Gd<sub>2</sub>Co<sub>3</sub>Ge<sub>5</sub> (C2/c) | ML-r²SCAN | bulk modulus: 122 GPa
BeSiAsP (I2<sub>1</sub>2<sub>1</sub>2<sub>1</sub>), substitutional Ge on the Be site, optimal growth conditions for forming the defect | ML-r2SCAN with HSE06 band edges (remark: further charges may be stable) | defect formation energy with E<sub>F</sub> halfway between the VBM and CBM: 1.0 eV